Predictions of a model fitted to DFT for real and hypothetical materials.

We ran ML-DFT (r2SCAN) on amorphous titanium tantalum magnesium oxide (Ta/(Ti+Ta+Mg) = 0.24, Mg/(Ti+Ta+Mg) = 0.1) (remark: a learned potential made the glass) and found that its static k value is 26.
We ran ML-DFT (r2SCAN) on amorphous AlSiHfON (19.7 at.% Al, 17.8 at.% Si, 2 at.% Hf, 43.6 at.% O and 17 at.% N) (remark: a learned potential made the glass) and found that its static k value is 8.
We ran ML-DFT (r2SCAN) on amorphous SiZrON (32.8 at.% Si, 1.7 at.% Zr, 58.3 at.% O and 7.2 at.% N) (remark: a learned potential made the glass) and found that its static k value is 4.6.
When amorphous SiZrON (36.9 at.% Si, 2.8 at.% Zr, 22.3 at.% O and 38 at.% N) is calculated with ML-DFT (r2SCAN) (remark: a learned potential made the glass), the static k value is 8.
When amorphous HfAlZrON (17.7 at.% Hf, 10.6 at.% Al, 9.4 at.% Zr, 46.7 at.% O and 15.6 at.% N) is calculated with ML-DFT (r2SCAN) (remark: a learned potential made the glass), the static k value is 20.
When amorphous hafnium lanthanum silicon oxide (La/(Hf+La+Si) = 0.36, Si/(Hf+La+Si) = 0.15) is calculated with ML-DFT (r2SCAN) (remark: a learned potential made the glass), the static k value is 19.
When amorphous B62Li22Si16 oxide is calculated with ML-DFT (r2SCAN) (remark: a learned potential made the glass), the static k value is 4.6.
When amorphous indium lithium oxide (In0.81Li0.19O1.31) is calculated with ML-DFT (r2SCAN) (remark: a learned potential made the glass), the static k value is 15.
We ran ML-DFT (r2SCAN) on amorphous Al-Y-O (cation ratio Al:Y = 55:45) (remark: a learned potential made the glass) and found that its static k value is 13.
We ran ML-DFT (r2SCAN) on amorphous Te-Ge-S (17 at.% Ge and 15 at.% S, balance Te) (remark: a learned potential made the glass) and found that its static k value is 25.
When amorphous potassium silicon zirconium oxide (Si/(K+Si+Zr) = 0.34, Zr/(K+Si+Zr) = 0.26) is calculated with ML-DFT (r2SCAN) (remark: a learned potential made the glass), the static k value is 9.
When amorphous Hf87Al13 oxynitride with 26% N is calculated with ML-DFT (r2SCAN) (remark: a learned potential made the glass), the static k value is 21.
When amorphous Si-N-O (8 at.% N and 3 at.% O, balance Si, mass density 2.272 g cm⁻³) is calculated with ML-DFT (r2SCAN) (remark: a learned potential made the glass), the static k value is 16.
When amorphous zinc gallium tin oxide (Zn0.81Ga0.15Sn0.04O1.115) is calculated with ML-DFT (r2SCAN) (remark: a learned potential made the glass), the static k value is 12.
We ran ML-DFT (r2SCAN) on amorphous Ti39Ta38Hf14Si9 oxide (remark: a learned potential made the glass) and found that its static k value is 19.
When amorphous Mg94H6 at 2.312 g/cm³ is calculated with ML-DFT (r2SCAN) (remark: a learned potential made the glass), the static k value is 14.